MoRuPdPt (space group Pmmm) by ML-r²SCAN -> resistivity–mean free path product along the best axis 7.3 ×10⁻¹⁶ Ω m²
La3Zn4Si2 (space group C2/m) by ML-r²SCAN -> resistivity–mean free path product along the best axis 23.9 ×10⁻¹⁶ Ω m²
CaPdAu4 (space group C2/m) by ML-r²SCAN -> resistivity–mean free path product along the best axis 14.3 ×10⁻¹⁶ Ω m²
Mg9ZnFe2 (space group P4/mmm) by ML-r²SCAN -> resistivity–mean free path product along the best axis 16.1 ×10⁻¹⁶ Ω m²
Sr3IrIn3 (space group C2/m) by ML-r²SCAN -> resistivity–mean free path product along the best axis 13.7 ×10⁻¹⁶ Ω m²
In3Si6Ni16Pd8 (space group Cm) by ML-r²SCAN -> resistivity–mean free path product along the best axis 12.4 ×10⁻¹⁶ Ω m²
Ga2Ni3SbSe9 (space group Cm) by ML-r²SCAN -> resistivity–mean free path product along the best axis 65.0 ×10⁻¹⁶ Ω m²
VMoNi14 (space group P4/mmm) by ML-r²SCAN -> resistivity–mean free path product along the best axis 14.0 ×10⁻¹⁶ Ω m²